| formula | space group | case | functional | remark | result |
|---|---|---|---|---|---|
| zinc tantalate | P42/mnm | - | ML-r²SCANh | - | clamped-ion dielectric permittivity ε(∞) 4.7 |
| amorphous HoYO3 on GaN | - | - | ML-r²SCAN with hybrid band edges | a learned potential made the glass; this method failed a lab check; 4f levels left out | conduction band offset (insulator minus the semiconductor) 1.3 eV |
| NiPtO3 | P21/c | (010) surface | ML-r²SCAN+U | - | E_vac − E_VBM 6.2 eV |
| As34Ge12Se6Si14Te34 glass | - | - | ML-r²SCAN+D3 | a learned potential made the glass | estimated E_g excluding tail states 1.2 eV |
| Ti4TaSi2C3 | Pm-3m | neutral vacancy on the carbon sublattice, C-rich | ML-DFT (r2SCAN) | - | formation energy 1.0 eV |
| WTa3B4 | Pmm2 | - | ML-DFT (r2SCAN) | - | bulk modulus B_0 319 GPa |
| La5Ni2Sb | I4/mcm | (100) surface | ML-DFT (r2SCAN) | - | work function 2.6 eV |
| Ga(010) on NaF(001) (rock salt structure) | - | - | ML-r²SCAN+rVV10 with HSE06 band edges | - | Schottky barrier Φ_n 4.7 eV |
| Cd3Be3Ge2O10 | P21 | - | ML-DFT (r2SCAN) | - | m_e* 0.4 m_e |
| BiYTe | P4/nmm | - | ML-vdW-DF-cx | - | formation enthalpy -1.0 eV atom⁻¹ |
| AlBa2B3C4 (0 1 0) | Cmce | from the bulk band edges | ML-DFT (r2SCAN) | - | E_vac − E_VBM 1.7 eV |
| In2TaHf3N2 | P3m1 | - | ML-DFT (r2SCAN) | - | bulk modulus B_0 165 GPa |
| Si0.45Zn0.23W0.2In0.12O1.91 glass | - | - | ML-r²SCAN+rVV10 | a learned potential made the glass | energy of formation -2.4 eV atom⁻¹ |
| ZnSr2I3Br3 | P4/n | - | ML-r²SCAN+rVV10 | - | m_e* 0.4 m_e |
| Ba3N2P4 | C2/c | paired P-on-N and N-on-P antisites, charge: 0 | ML-r²SCAN+rVV10 | - | ΔE for site exchange of a nearby atom pair 2.1 eV |
| CaAsO3 | P-1 | (010) surface | ML-DFT (r2SCAN) | - | E_vac − E_VBM 6.5 eV |
| amorphous Al53Se36S11 | - | - | ML-DFT (r2SCAN) | a learned potential made the glass | static dielectric constant 10 |
| In4As3P | P-43m | boron interstitial | an ML model of the study of a defect (r²SCAN+rVV10, against HSE06's band edges) | further charges may be stable | defect formation energy at mid-gap under the most favorable growth conditions 3.9 eV |
| indium fluoride | R-3c | zinc atom occupying an indium lattice site | ML-r²SCAN with HSE06 band edges | further charges may be stable | charge-state transition level (0/-1) referenced to the VBM 3.0 eV |
| Al3FeAc4O12 | Im-3m | - | ML-DFT (r2SCAN) | - | direction-averaged coefficient of linear thermal expansion (CLTE) at 300 K 10 10⁻⁶/K |
| Ni2CaP2 | I4/mmm | calcium diffusing interstitially, path: the easiest | ML-r²SCAN on a learned potential's paths | - | migration barrier 0.4 eV |
| Se25Si59Te16 glass | - | - | ML-r²SCAN+rVV10 | a learned potential made the glass | energy of formation 0.0 eV atom⁻¹ |
| BeMgRa2Ba2As4 | P21 | - | ML-r²SCAN+rVV10 | without LO-TO splitting | highest phonon wavenumber at q = 0 (without LO–TO splitting) 497 cm⁻¹ |
| ReMnCaSrH18 | P63/mmc | - | ML-hybrid DFT (HSE06) | - | estimated VBM–CBM gap 4.4 eV |
| junction between In0.25Al0.0625Ga0.6875As and In0.25Ga0.75As0.4375P0.5625, pseudomorphic on Al0.1875Ga0.8125P(001) | - | - | ML-HSE06+SOC | this method failed a lab check | CBO (second layer relative to the first layer) 0.2 eV |
| LiRb2CsBr4 | Cmcm | - | ML-r²SCAN+rVV10 | - | m_e* 0.4 m_e |
| Ti0.83P0.17O2.085 glass | - | - | ML-r²SCAN+rVV10 | a learned potential made the glass | mass per unit volume 3.6 g/cm³ |
| Ru2Sn6K2Se17 | P21/c | - | ML-r²SCAN+rVV10 | - | m_e* 1.1 m_e |
| CrTiO5 | I-4 | - | ML-r²SCAN+U | - | estimated VBM–CBM gap 1.8 eV |
| potassium tellurate | P4122 | - | ML-DFT (r2SCAN) | without LO-TO splitting | highest phonon wavenumber at q = 0 (without LO–TO splitting) 763 cm⁻¹ |
| strontium bromide | Pnma | vacancy-mediated bromine self-diffusion, ion charge: -1, path: the easiest | ML-r²SCAN+rVV10 on a learned potential's paths | - | migration barrier 0.4 eV |
| Pb0.83Li0.17O0.915 glass | - | - | ML-r²SCAN+rVV10 | a learned potential made the glass | mass per unit volume 7.7 g/cm³ |